Output of a DFT surrogate for real and hypothetical materials (not simulated directly):

Mg$_{3}$PdSi$_{3}$Sb$_{2}$ in P$\bar{6}$2m, no. 189 by ML-r2SCAN => interband ε$_{2}$ at 0.75 eV 24